These notes report only estimates from a machine-learned model of what the named methods would give, not calculations or measurements. Some random noise has been added.

For the work of separation (relaxed, with the impurity staying on whichever surface gives the lower energy) of Sb(0001) deposited over C at a coverage of 1.00 ML on NiSi(011) (MnP structure) (remark: not checked against measurements), ML-predicted r2SCAN yields 0.05 J/m2.
[ML-predicted r2SCAN] The segregation energy per dopant atom for an interface between Ca5Ge3 and Si(110) containing the Fe interstitial (remark: an idealized interface) is -1.7 eV.
The ML-predicted HSE06 data give the neutral complex binding energy for an extra C atom between lattice sites adjacent to the Au_Ge substitutional defect in SiGe, ordered as zinc blende (the real alloy is random) as about 1.0 eV.
Property: binding energy (drop in energy from two distant neutral defects to one neutral pair); system: the Cr_i defect directly beside a single Co interstitial in InGaZnO4; ML-predicted HSE06 value: 0.86 eV.
The best-site segregation energy obtained with ML-predicted r2SCAN for an extra F atom between lattice sites sitting between the IrO2 film and the Si(110) surface (remark: an idealized interface) is -1.9 eV.
For the C3V complex in Ge after capturing the Au_i defect (remark: all defects neutral), ML-predicted HSE06 gives the incremental interstitial binding energy as about 4.53 eV.
Note that the ML-predicted r2SCAN minimum segregation energy (interface minus semiconductor interior, at the most favourable site) for an interstitial Ti atom at the Si(110) face beneath a layer of Ca (remark: an idealized interface) is about -0.7 eV.
Our ML-predicted HSE06 estimate of the neutral-state binding energy for a complex of Cu substituting for Si and Zr occupying one Ge site at nearest-neighbour separation in SiGe, ordered as zinc blende (the real alloy is random) is 1.6 eV.
The table lists the ML-predicted HSE06 binding energy for Sn occupying one B site and a single As atom replacing N on neighbouring sites in cubic BN (remark: all defects neutral) as about -1.6 eV.
